Estimates, from a fitted model

# ML-estimated band-gap energy [electron volts]; ML-estimated characteristic Debye temperature [K]; ML-estimated bulk modulus B [GPa]; ML-estimated linear thermal expansion coefficient [10⁻⁶ K⁻¹]; ML-estimated hardness [GPa]
Rb1.54Cu0.2Ti7.8O16: 3.0, 520, 140, 8.8, 8.2
I41/amd Lu0.2Pr0.8VO4: 3.4, 390, 120, 4.4, 5.7
HgH2Ga2Cl2N: 3.4, 180, 22, 20.9, 1.52
CdSmKSe3: 2.4, 180, 29, 17.9, 1.35
SbTeBr: 1.4, 150, 23, 24.4, 0.78
Hf0.92Si0.08Te2: 0.38, 170, 31, 13.1, 1.52
Pb0.84Ge0.16S: 1.3, 180, 35, 17.9, 0.99
GaGeAsSe: 1.2, 230, 37, 9.8, 2.50